Approximate values: calculated results with some random noise added.

The approximate DFT (r2SCAN) prediction for the unrelaxed W_sep of largely disordered PtY/a-ZrO2, with 4.5 interfacial O atoms per nm² (remark: a learned potential made the glass) is about 3.93 J m-2.
For the cubic Laves phase YRh2(110)/body-centered cubic K(110) interface, the separation work at the approximate r2SCAN+rVV10 level of theory is about 1.32 J m-2.
The short answer is that the approximate DFT (r2SCAN) ΔE vs. main interface site (Si site, Si interior) for the Si0.5Ge0.5/Si(110) heterojunction with Pb on an interfacial Ge or Si site (1.19 × 10¹⁴ atoms per square centimeter) (remark: the alloy is an ordered stand-in) is about 0.01 eV.
For reference, the approximate DFT (r2SCAN) activation energy for diffusion for Au-vacancy-assisted migration of Au-site Ni in Au (gold) (remark: 2 of the search's elastic bands or relaxations gave no result, which could hide a lower path) is 1.2 eV.
For the metastable (2-/3-) charge transition level below the CBM of a vacant Hf site next to an interstitial H atom in HfZrO4 (HZO) (Pc, ordered arrangement of the alloy atoms), approximate hybrid DFT (HSE06) yields about 3.98 eV.
Approximate PBE0 | a Zn dopant on an Y site in cubic yttria (Ia-3) (remark: some electrons of Zn_Y(-3) may be the host's own) | (-/3-) charge transition level above the VBM | 5.86 eV
For the change in band lineup (In0.5Ga0.5P minus GaAs) of H as an interstitial at the interface of In0.5Ga0.5P on GaAs(001) (1.56×10¹⁴ per cm²), approximate hybrid DFT (HSE06) yields 0.05 eV.
